Surrogate-model predictions for possibly hypothetical materials.

| formula | space group | system | functional | remark | result |
|---|---|---|---|---|---|
| bcc molybdenum (110)/cubic tetrairon nitride (111) | - | - | ML-r2SCAN+rVV10 | this method failed a lab check | interface separation energy 5.38 J/m² |
| ScTh$_3$P$_2$O$_3$N | P3m1, #156 | - | ML-r²SCAN | - | incompressibility 142 GPa |
| orthoenstatite-type magnesium metagermanate | - | substitutional Ni impurity at the Ge site (Ni$_{Ge}$) | ML-r2SCAN with HSE06 band edges | further charges may be stable | transition level ε(0/-) measured from the VBM 2.27 eV |
| RuAl(110) on MoO3(100) (molybdite structure) | - | - | ML-r2SCAN+rVV10 with HSE06 band edges | - | Schottky barrier to the conduction band 0.34 eV |
| hexagonal copper scandium oxide (11$\bar{2}$0)/tetragonal copper gallium sulfide (110) stack, lattice match 2 | - | - | ML-r2SCAN+rVV10 with HSE06 band edges | - | valence band step from CuGaS$_2$ to CuScO$_2$ -0.62 eV |
| As$_2$P$_3$OsRh$_2$Se$_4$ | P$\bar{3}$m1, #164 | - | ML-vdW-DF-cx | - | heat of formation -0.38 eV atom⁻¹ |
| Sm2Cd2NiCuBi4 | P3m1 | (0001) surface | ML-r2SCAN+rVV10 | - | E$_{surf}$ 0.61 J/m² |
| MnMg2TeO6 | P1 | - | ML-r2SCAN+U | - | estimated energy gap 1.63 eV |
| SrCoSbO$_5$ | C2/c, #15 | - | ML-r²SCAN | without LO-TO splitting | top zone-centre optical mode 790 cm-1 |
| Mg$_{0.43}$Si$_{0.36}$Al$_{0.21}$O$_{1.465}$ glass | - | - | an ML model of a learned potential | - | ρ$_{mass}$ 2.68 g/cc |
| body-centered tetragonal indium metal | - | Pt as a dilute alloying solute | ML-r²SCAN | - | impurity solution energy relative to its pure element -0.41 eV |
| BaZn$_2$(AsS$_4$)$_2$ | P2$_1$/c, #14 | As-site vacancy (V$_{As}$) | ML-r2SCAN with HSE06 band edges | further charges may be stable | transition level ε(0/-) measured from the VBM 1.76 eV |
| As$_{69}$Se$_{16}$Te$_{15}$ glass | - | - | ML-r2SCAN+rVV10 | a learned potential made the glass | formation energy 0.09 eV atom⁻¹ |
| NaVO2F2 | P21 | Cl on O's site | ML-r2SCAN with HSE06 band edges | further charges may be stable | transition level ε(+/0) measured from the VBM 2.48 eV |
| amorphous Mo52Ba48 oxide | - | - | ML-r2SCAN+rVV10 | a learned potential made the glass | mass density ρ$_m$ 5.21 g/cc |
| Na$_2$ZnSb(SeH)Se$_3$ | P$\bar{1}$, #2 | - | ML-r²SCAN | without LO-TO splitting | top zone-centre optical mode 2252 cm-1 |